Output of a DFT surrogate for materials that may not exist (not simulated directly).

We ran ML-r2SCAN on Fe3Sn/amorphous HfO2 (remark: a learned potential made the glass; this method failed a lab check) and found that its effective work function is 4.41 eV.
When crystalline Ni3Hf on amorphous Al2O3 with 4.5 O/nm² between them is calculated with ML-r2SCAN (remark: a learned potential made the glass; this method failed a lab check), the effective work function is 4.31 eV.
We ran ML-r2SCAN on crystalline YV/amorphous HfO2, interfacial oxygen 2 nm⁻² (remark: a learned potential made the glass; this method failed a lab check) and found that its effective work function is 3.36 eV.
We ran ML-r2SCAN on crystalline IrW on amorphous ZrO2 (remark: a learned potential made the glass; this method failed a lab check) and found that its effective work function is 4.37 eV.
We ran ML-r2SCAN on YTa/amorphous SiO2 (remark: a learned potential made the glass; this method failed a lab check) and found that its effective work function is 3.17 eV.
When Ir3Zn on amorphous Al2O3 is calculated with ML-r2SCAN (remark: a learned potential made the glass; this method failed a lab check), the effective work function is 4.54 eV.
We ran ML-r2SCAN on BaTi/amorphous ZrO2, interfacial oxygen 4.5 nm⁻² (remark: a learned potential made the glass; this method failed a lab check) and found that its effective work function is 3.44 eV.
We ran ML-r2SCAN on crystalline Au3Pd/amorphous Al2O3, interfacial oxygen 4.5 nm⁻² (remark: a learned potential made the glass; this method failed a lab check) and found that its effective work function is 6.49 eV.
We ran ML-r2SCAN on TcSr/amorphous ZrO2 (remark: a learned potential made the glass; this method failed a lab check) and found that its effective work function is 3.55 eV.
We ran ML-r2SCAN on OsW/amorphous ZrO2 (remark: a learned potential made the glass; this method failed a lab check) and found that its effective work function is 4.24 eV.
When Au3Zn/amorphous ZrO2 is calculated with ML-r2SCAN (remark: a learned potential made the glass; this method failed a lab check), the effective work function is 4.37 eV.
We ran ML-r2SCAN on crystalline HfTi/amorphous ZrO2, interfacial oxygen 4.5 nm⁻² (remark: a learned potential made the glass; this method failed a lab check) and found that its effective work function is 3.49 eV.
We ran ML-r2SCAN on Sn3Pt on amorphous HfO2 (remark: a learned potential made the glass; this method failed a lab check) and found that its effective work function is 4.29 eV.
When crystalline In3Ag/amorphous Al2O3 is calculated with ML-r2SCAN (remark: a learned potential made the glass; this method failed a lab check), the effective work function is 4.04 eV.
We ran ML-r2SCAN on BaSb/amorphous HfO2 (remark: a learned potential made the glass; this method failed a lab check) and found that its effective work function is 3.43 eV.
When crystalline Nb3HfC4/amorphous HfSiO4, interfacial oxygen 7 nm⁻² is calculated with ML-r2SCAN (remark: a learned potential made the glass; this method failed a lab check), the effective work function is 4.33 eV.